A fitted model's guesses for real and hypothetical materials (not calculations):

ZnBe₂S₃ (P6₃mc, #186)
functional: ML-HSE06 hybrid DFT
estimated band gap: 4.11 eV

La₂ZrSe₅ (Pnma, #62)
functional: ML-HSE06 hybrid DFT
estimated band gap: 1.46 eV

CoPdF₅ (P1̄, #2)
functional: ML-HSE06 hybrid DFT
estimated band gap: 2.30 eV

V₃In₂Fe₃As₅Ru₂ (I4̄m2, #119)
functional: ML-HSE06 hybrid DFT
estimated band gap: 0.00 eV

MgAlO(BO₃) (I4̄m2, #119)
functional: ML-HSE06 hybrid DFT
estimated band gap: 6.01 eV

Li₂CaMg₂ZrN₄ (P3̄m1, #164)
functional: ML-HSE06 hybrid DFT
estimated band gap: 2.31 eV

CaPb2Cl6 (P2/c)
functional: ML-HSE06 hybrid DFT
estimated band gap: 4.76 eV

ordered GaSe₀.₁₂₅S₀.₈₇₅ (R3m, #160)
functional: ML-HSE06 hybrid DFT
estimated band gap: 2.35 eV

PaOCl₂ (I4̄m2, #119)
functional: ML-HSE06 hybrid DFT
estimated band gap: 2.23 eV

Sr₃WO₆ (P2₁/c, #14)
functional: ML-HSE06 hybrid DFT
estimated band gap: 4.54 eV

VO₂F·H₂O (P1, #1)
functional: ML-HSE06 hybrid DFT
estimated band gap: 3.63 eV

Cd₂₄Mg₇TeO₃₂ (C2/m, #12)
functional: ML-PBE0
estimated band gap: 0.45 eV

CaTmAlSiO6 (C2)
functional: ML-HSE06 hybrid DFT
remark: 4f levels left out
estimated band gap: 6.66 eV

CaRhF₅ (C2/c, #15)
functional: ML-HSE06 hybrid DFT
estimated band gap: 3.16 eV

Sr₈Sb₅I (I4̄, #82)
functional: ML-HSE06 hybrid DFT
estimated band gap: 1.68 eV

Cs3Y2BiSe6 (C2/m)
functional: ML-G0W0 with spin-orbit coupling
estimated band gap: 3.21 eV

TlGa₃Mo₄O₁₂ (P6₃/mmc, #194)
functional: ML-GW (G0W0 from r2SCAN)
estimated band gap: 2.52 eV

C₁₂H₁₅N₅O₃ (P1̄, #2)
functional: ML-HSE06 hybrid DFT
estimated band gap: 3.79 eV

Li5Cd4In3S11 (R3m)
functional: ML-DD-r2SCANH with spin-orbit coupling
estimated band gap: 2.34 eV

Tl5BiS4 (C2/m)
functional: ML-HSE06 hybrid DFT
estimated band gap: 0.79 eV

Ag₈P₂S (Immm, #71)
functional: ML-HSE06 hybrid DFT
estimated band gap: 0.00 eV

Rb₂Tl₃Cl₅ (C2/m, #12)
functional: ML-HSE06 hybrid DFT
estimated band gap: 3.91 eV

Pd₂Pt (I4/mmm, #139)
functional: ML-HSE06 hybrid DFT
estimated band gap: 0.00 eV

BaLiCuSiSe₄ (P3̄1m, #162)
functional: ML-HSE06 hybrid DFT
estimated band gap: 2.34 eV